Estimated by a model fitted to DFT

{"formula": "Ti₂GaN(10-11) grown on Ga₄GeO₈(201)", "xc": "ML-predicted r2SCAN+rVV10", "remark": "this method failed a lab check: work of separation", "separation work [J/m2]": 3.05}
{"formula": "LaMg₃(110) grown on LaCrO₃(001)", "xc": "ML-predicted r2SCAN+rVV10", "remark": "this method failed a lab check: work of separation", "separation work [J/m2]": 2.15}
{"formula": "cubic La(111) grown on YScO₃(100)", "xc": "ML-predicted r2SCAN+rVV10", "remark": "this method failed a lab check: work of separation", "separation work [J/m2]": 1.71}
{"formula": "Ni₂Si(100) grown on Ag₃PSe₄(110)", "xc": "ML-predicted r2SCAN+rVV10", "remark": "this method failed a lab check: work of separation", "separation work [J/m2]": 1.69}
{"formula": "SrTl(111) grown on TaSb₂(10-1)", "xc": "ML-predicted r2SCAN+rVV10", "separation work [J/m2]": 1.53}
{"formula": "YPt₃(100) grown on CaAg(010)", "xc": "ML-predicted r2SCAN+rVV10", "separation work [J/m2]": 2.95}
{"formula": "Ru(10-10) grown on SrZnF₄(101)", "xc": "ML-predicted r2SCAN+rVV10", "remark": "this method failed a lab check: work of separation", "separation work [J/m2]": 1.29}
{"formula": "NbGa₃(112) grown on VIr₃(110)", "xc": "ML-predicted r2SCAN+rVV10", "separation work [J/m2]": 4.39}
{"formula": "P4/mmm NbIr(101) on R-3m Bi(01-12)", "xc": "ML-predicted r2SCAN+rVV10", "separation work [J/m2]": 2.27}
{"formula": "interface between Mg(0001) and LaPO₄(010)", "xc": "ML-predicted r2SCAN+rVV10", "remark": "this method failed a lab check: a work of adhesion's change between two substrates", "ideal work of separation (W_sep) [J/m2]": 0.52}
{"formula": "Pt₂B(10-10) grown on Ti₂AlC(0001)", "xc": "ML-predicted r2SCAN+rVV10", "separation work [J/m2]": 5.43}
{"formula": "Fm-3m MgSe(100) on Fd-3m MgSc2S4(100)", "xc": "ML-predicted r2SCAN+rVV10", "separation work [J/m2]": 0.61}
{"formula": "LuMg(100) grown on triclinic HfZrO₄(001) [baddeleyite (001)]", "xc": "ML-predicted r2SCAN+rVV10", "remark": "this method failed a lab check: work of separation", "separation work [J/m2]": 3.52}
{"formula": "Pm-3m TmIn3(110) on P3221 CaIr2P2(10-10)", "xc": "ML-predicted r2SCAN+rVV10", "remark": "this method failed a lab check: work of separation", "separation work [J/m2]": 2.19}
{"formula": "Pm-3m KMgF3(110) on Fdd2 Sr3As4(010)", "xc": "ML-predicted r2SCAN+rVV10", "separation work [J/m2]": 0.75}
{"formula": "TiN(001) on Ti-ended Ti2GaC(0001) (211 MAX structure)", "xc": "ML-predicted r2SCAN+rVV10", "remark": "this method has passed no lab check, and failed one on pairs that react", "ideal work of separation (W_sep) [J/m2]": 2.99}